{"formula": "Cs4MgBe2HgS6", "sg": "Cm", "xc": "ML-r2SCAN", "effective mass of the hole polaron [m_e]": 6}
{"formula": "MgAl2SSe3", "sg": "P1", "xc": "ML-r2SCAN+rVV10 and r2SCAN", "effective mass of the hole polaron [m_e]": 2.3}
{"formula": "Mg21Be11Te28P2S", "sg": "P-1", "xc": "ML-r2SCAN+rVV10 and r2SCAN", "effective mass of the hole polaron [m_e]": 1.2}
{"formula": "Cd₃Zn₇Se₂S₈", "sg": "P4̄m2, no. 115", "xc": "ML-r2SCAN", "effective mass of the hole polaron [m_e]": 1.1}
{"formula": "In₂BeTe₄", "sg": "I4̄, no. 82", "xc": "ML-r2SCAN+rVV10 and r2SCAN", "effective mass of the hole polaron [m_e]": 0.4}
{"formula": "Y(BCl4)3", "sg": "Fm-3c", "xc": "ML-r2SCAN", "effective mass of the hole polaron [m_e]": 11}
{"formula": "InP₃Se₄S₅", "sg": "Cm, no. 8", "xc": "ML-r2SCAN+rVV10 and r2SCAN", "effective mass of the hole polaron [m_e]": 1.5}
{"formula": "La2Hf2O5Se2", "sg": "I4/mmm", "xc": "ML-r2SCAN", "effective mass of the hole polaron [m_e]": 1.5}
{"formula": "Be3Zn3InGa2PSe9", "sg": "Pc", "xc": "ML-r2SCAN+rVV10 and r2SCAN", "effective mass of the hole polaron [m_e]": 0.7}
{"formula": "BeHgS₂", "sg": "Pna2₁, no. 33", "xc": "ML-r2SCAN", "effective mass of the hole polaron [m_e]": 1.1}
{"formula": "CaSiN₂ (calcium silicon nitride)", "sg": "I4̄2d, no. 122", "xc": "ML-r2SCAN", "effective mass of the hole polaron [m_e]": 2.2}
{"formula": "Fe₃V₄Tl₃S₁₂", "sg": "R3m, no. 160", "xc": "ML-r2SCAN", "effective mass of the hole polaron [m_e]": 3.5}